Estimated by a model fitted to DFT

Compound & Functional & Remark & Work of separation W_sep [J m-2] \\
\hline
I4/mmm Pt2Si(101) on Pnma Co2Si(001) & ML-r2SCAN+rVV10 & - & 3.48 \\
ZrB12(110)/GdGaO3(100) interface & ML-r2SCAN+rVV10 & this method failed a lab check: work of separation & 2.32 \\
Cu3Au(111) on LiGaO2(010) (β-NaFeO2 structure) & ML-r2SCAN+rVV10 & this method failed a lab check: a work of adhesion's change between two substrates & 1.07 \\
YIr2(110)/PbSe(110) interface & ML-r2SCAN+rVV10 & this method failed a lab check: work of separation & 2.21 \\
TbZn(111)/HfSe2(0001) interface & ML-r2SCAN+rVV10 & this method failed a lab check: work of separation & 1.68 \\
Fm-3m PbTe(100) on P-421m AgYTe2(001) & ML-r2SCAN+rVV10 & - & 0.4 \\
CaCd2As2(0001)/SnSb2Te4(0001) interface & ML-r2SCAN+rVV10 & - & 0.5 \\
TiGa3(112)/LaRu2(110) interface & ML-r2SCAN+rVV10 & - & 3.29 \\
P42/mnm Ti2N(110) on I41md TaAs(103) & ML-r2SCAN+rVV10 & - & 3.32 \\
Pm-3m Sc3InN(100) on Pnnm PtGe2(110) & ML-r2SCAN+rVV10 & - & 2.64 \\
PtTe2(0001)/Cu(111) interface & ML-r2SCAN+rVV10 & - & 1.44 \\
K(110)/BaAgSb(10-10) interface & ML-r2SCAN+rVV10 & this method failed a lab check: work of separation & 0.37 \\